Machine-learning estimates, not calculations

Si<sub>i</sub> diffusion in Ga<sub>2</sub>O<sub>3</sub> [C2/m] (β-phase, 2+ charge state) was studied in ML-r²SCAN, where its migration barrier equals 1.08 eV. Sn on Si's site next to interstitial K in HfSiO4 [I41/amd] was studied in ML-predicted HSE06, where its binding energy for E<sub>F</sub> at the CBM (> 0 is attractive) equals -0.83 eV. F on the Te site adjacent to F on the Te site in CdTe was studied in ML-estimated HSE06, where its binding energy for (F<sub>Te</sub>–F<sub>Te</sub>)<sup>0</sup> formed from F<sub>Te</sub><sup>-</sup> + F<sub>Te</sub><sup>+</sup> (> 0 is attractive) equals 0.84 eV. A S-on-W antisite defect adjacent to Li in an interstitial position in tungstenite (WS<sub>2</sub>) [P6<sub>3</sub>/mmc] was studied in ML-HSE06, where its binding energy for (S<sub>W</sub>–Li<sub>i</sub>)<sup>0</sup> formed from S<sub>W</sub><sup>-</sup> + Li<sub>i</sub><sup>+</sup> (> 0 is attractive) equals 0.81 eV. Ge on the Si site adjacent to Y on the Si site in beta-Si<sub>3</sub>N<sub>4</sub> [P6<sub>3</sub>/m] was studied in estimated HSE06, where its binding energy for E<sub>F</sub> at midgap (> 0 is attractive) equals -0.05 eV. Within ML-predicted HSE06, P on the S site adjacent to Na in an interstitial position in zincblende ZnS [F-43m] (remark: shallow levels aren't counted) is found to have a trap level E<sub>t</sub> − E<sub>v</sub> (2+/+) of 0.15 eV. Substitutional Cl adjacent to substitutional Ga in Ge was studied in ML-estimated HSE06, where its binding energy for E<sub>F</sub> at midgap (> 0 is attractive) equals 1.14 eV. Within ML-predicted HSE06, F on N's site next to Re on Ga's site in wurtzite GaN [P63mc] is found to have a binding energy for (F<sub>N</sub>–Re<sub>Ga</sub>)<sup>4+</sup> formed from F<sub>N</sub><sup>2+</sup> + Re<sub>Ga</sub><sup>2+</sup> (> 0 is attractive) of -2.05 eV. Within ML-HSE06, Cu on the Hf site adjacent to an O self-interstitial in monoclinic HfO<sub>2</sub> is found to have a binding energy for (Cu<sub>Hf</sub>–O<sub>i</sub>)<sup>5-</sup> formed from Cu<sub>Hf</sub><sup>3-</sup> + O<sub>i</sub><sup>2-</sup> (> 0 is attractive) of -0.62 eV. Within ML-HSE06, Li migration by the vacancy mechanism in YOF [R-3m] (rhombohedral, on Y's site, paired with a vacancy of Y, charge -5) is found to have a migration barrier of 2.36 eV. Within ML-predicted HSE06, diffusion of O-site F via O vacancies in TiO<sub>2</sub> [P4<sub>2</sub>/mnm] (rutile, 1+ charge state) is found to have a migration barrier of 1.89 eV. An Y-on-O antisite defect adjacent to Zn on the Y site in cubic Y<sub>2</sub>O<sub>3</sub> was studied in estimated HSE06, where its binding energy for (Y<sub>O</sub>–Zn<sub>Y</sub>)<sup>3-</sup> formed from Y<sub>O</sub><sup>-</sup> + Zn<sub>Y</sub><sup>2-</sup> (> 0 is attractive) equals 1.69 eV.